crystal, space group, method, TD [K]
Mg3AuN, #13, ML-r2SCAN meta-GGA, 326
Y5GaSn4, #87, ML-r²SCAN+rVV10, 263
Zr3TaNb2Si2Ge6, #1, ML-r2SCAN meta-GGA, 455
Ti3RePt, I4mm, ML-r2SCAN meta-GGA, 378
Pd8InP2, #12, ML-r2SCAN meta-GGA, 273
K2Dy2VGeS7, #148, ML-r²SCAN+rVV10, 280
SrBaMnSi2, #119, ML-r2SCAN meta-GGA, 288
Ca16La5Si6Pt12O6, #5, ML-r2SCAN meta-GGA, 285
Ba2RhIrSi2, P-4m2, ML-r²SCAN+rVV10, 209
Ag2ScGaS4, I-4, ML-r2SCAN meta-GGA, 210
Co5Ni, Cm, ML-r2SCAN meta-GGA, 480
TiIr4Al3, #139, ML-r2SCAN meta-GGA, 415
Hf6Fe11B2As8Pt6, #99, ML-r2SCAN meta-GGA, 312
Se6H10I4O4, P-1, ML-r²SCAN+rVV10, 174
SrMnZn, P-62m, ML-r2SCAN meta-GGA, 241
La7Ga7Co12Ni, #164, ML-r2SCAN meta-GGA, 246
BiAlCrO6, #102, ML-r2SCAN meta-GGA, 562
Nb2MnNi3, #194, ML-r2SCAN meta-GGA, 466
Sr2Pd2Ge, #71, ML-r2SCAN meta-GGA, 226
CsB7, R-3m, ML-r2SCAN meta-GGA, 775
Ga7Pt3, P1, ML-r2SCAN meta-GGA, 268
Sc2Pd3Sn2, #160, ML-r2SCAN meta-GGA, 266
Ni4Au2Si7, #115, ML-r2SCAN meta-GGA, 398
Sc2Fe2Ir4B, I4/mmm, ML-r2SCAN meta-GGA, 351
Y4ThAs3, P63/mmc, ML-r²SCAN+rVV10, 295
P2CO, #115, ML-r2SCAN meta-GGA, 554
Mn6Zn3SiSn2N3, Pmm2, ML-r2SCAN meta-GGA, 395
MgIn8B6Os2, Fmmm, ML-r2SCAN meta-GGA, 307
CsVTe4, P2/m, ML-r²SCAN+rVV10, 134
HfCoSi3, #65, ML-r2SCAN meta-GGA, 508
BaPd3Zn2, #99, ML-r2SCAN meta-GGA, 236
In3Pt8Ga, #160, ML-r2SCAN meta-GGA, 229